Task: estimate the ML-r²SCAN result for CaLaSn<sub>10</sub> (#47).
Answer: second-order elastic constant C<sub>44</sub> 19.6 GPa

Task: estimate the ML-r²SCAN result for Ti<sub>5</sub>Ge<sub>3</sub>N (#1).
Answer: second-order elastic constant C<sub>44</sub> 97.8 GPa

Q: What does ML-r²SCAN+U give for Eu<sub>2</sub>SbVO<sub>6</sub> (#225)?
A: The second-order elastic constant C<sub>44</sub> is 83.0 GPa.

Task: estimate the ML-r²SCAN result for Zr3NiMgCuAl3 (P-6).
Answer: second-order elastic constant C<sub>44</sub> 100.2 GPa

Task: estimate the ML-r²SCAN result for BaMg<sub>2</sub>Al<sub>13</sub>Zn<sub>6</sub>Ag<sub>4</sub> (#38).
Answer: second-order elastic constant C<sub>44</sub> 35.1 GPa

Q: What does ML-r²SCAN give for Hf12VBiSO29 (P3)?
A: The second-order elastic constant C<sub>44</sub> is 69.6 GPa.

Q: What does ML-r²SCAN give for Ni7Pd (Fm-3m)?
A: The second-order elastic constant C<sub>44</sub> is 130.2 GPa.

Task: estimate the ML-r²SCAN+rVV10 result for K<sub>2</sub>ScTlH<sub>2</sub>S<sub>4</sub> (#166).
Answer: second-order elastic constant C<sub>44</sub> 11.9 GPa

Q: What does ML-r²SCAN give for BaY<sub>2</sub>Ga<sub>2</sub>FeP<sub>2</sub> (#12)?
A: The second-order elastic constant C<sub>44</sub> is 44.5 GPa.

Task: estimate the ML-r²SCAN result for Sr<sub>2</sub>NdIrO<sub>6</sub> (#148).
Answer: second-order elastic constant C<sub>44</sub> 38.9 GPa

Q: What does ML-r²SCAN give for YIr(BO<sub>3</sub>)<sub>2</sub> (#148)?
A: The second-order elastic constant C<sub>44</sub> is 68.3 GPa.

Q: What does ML-r²SCAN give for Ba2Ga18BPt5 (P-31m)?
A: The second-order elastic constant C<sub>44</sub> is 40.0 GPa.

Q: What does ML-r²SCAN give for Ta<sub>3</sub>Si<sub>2</sub> (#127)?
A: The second-order elastic constant C<sub>44</sub> is 153.7 GPa.

Q: What does ML-r²SCAN give for Bi<sub>2</sub>SnTeO<sub>6</sub> (#14)?
A: The second-order elastic constant C<sub>44</sub> is 50.5 GPa.

Task: estimate the ML-r²SCAN result for Th<sub>6</sub>Ti<sub>18</sub>Co<sub>3</sub>NiAs<sub>6</sub>F<sub>2</sub> (#189).
Answer: second-order elastic constant C<sub>44</sub> 65.1 GPa

Task: estimate the ML-r²SCAN result for ordered InMg<sub>0.25</sub>Zn<sub>0.75</sub> (#166).
Answer: second-order elastic constant C<sub>44</sub> 15.9 GPa

Task: estimate the ML-r²SCAN result for Zr<sub>7</sub>As<sub>2</sub>Te<sub>2</sub> (#44).
Answer: second-order elastic constant C<sub>44</sub> 54.6 GPa

Q: What does ML-r²SCAN give for MgSnN2 (R-3m)?
A: The second-order elastic constant C<sub>44</sub> is 104.8 GPa.

Task: estimate the ML-r²SCAN result for Hf<sub>4</sub>Ti<sub>3</sub>Ir<sub>8</sub>Pd<sub>2</sub>Rh<sub>3</sub> (#115).
Answer: second-order elastic constant C<sub>44</sub> 130.2 GPa

Q: What does ML-r²SCAN+rVV10 give for Ba<sub>8</sub>ZnBi<sub>5</sub> (#82)?
A: The second-order elastic constant C<sub>44</sub> is 12.2 GPa.

Q: What does ML-r²SCAN+rVV10 give for Gd<sub>3</sub>ReBr<sub>3</sub> (#214)?
A: The second-order elastic constant C<sub>44</sub> is 17.3 GPa.

Task: estimate the ML-r²SCAN result for MgRhCoCu (#216).
Answer: second-order elastic constant C<sub>44</sub> 93.3 GPa

Task: estimate the ML-r²SCAN result for In<sub>3</sub>SnSb<sub>3</sub>PAu<sub>10</sub> (#1).
Answer: second-order elastic constant C<sub>44</sub> 18.7 GPa

Task: estimate the ML-r²SCAN result for Mg<sub>2</sub>Ir<sub>3</sub>PtIn<sub>4</sub> (#23).
Answer: second-order elastic constant C<sub>44</sub> 54.0 GPa